ML-r²SCAN gives NaLa3In2Se8 [I-42d] a max. energy harvesting FoM of 0.60 GPa. ML-r²SCAN predicts that Te3Ge2Ru3P6 [I-43m, no. 217] has a max. energy harvesting FoM of 0.08 GPa. ML-r²SCAN+U and HSE06 predicts that LiHgSiO4 [Pc] has a max. energy harvesting FoM of 3.54 GPa. ML-r²SCAN gives AlGa2BiS6 [Pm, no. 6] a max. energy harvesting FoM of 0.62 GPa. ML-r²SCAN gives MgLi3Cs9C13N14 [P-42m, no. 111] a max. energy harvesting FoM of 0.16 GPa. ML-r²SCAN+rVV10 and r²SCAN gives Ga7Se10 [R32, no. 155] a max. energy harvesting FoM of 0.00 GPa. ML-r²SCAN predicts that GaMgF5 [C2221, no. 20] has a max. energy harvesting FoM of 1.21 GPa. ML-r²SCAN gives BO3Na3 [P212121, no. 19] a max. energy harvesting FoM of 0.45 GPa.